{"compound": "monolayer PtTe2 on RhTe2", "method": "ML-r²SCAN+rVV10", "work of separation without relaxation [J m-2]": 0.53}
{"compound": "MoSi2 (110)/GeS monolayer", "method": "ML-r²SCAN+rVV10", "work of separation without relaxation [J m-2]": 1.44}
{"compound": "W (110)/α-In2Se3 monolayer (tetrahedral In down)", "method": "ML-r²SCAN+rVV10", "work of separation without relaxation [J m-2]": 5.14}
{"compound": "Zn (0001)/BiOI monolayer", "method": "ML-r²SCAN+rVV10", "work of separation without relaxation [J m-2]": 0.32}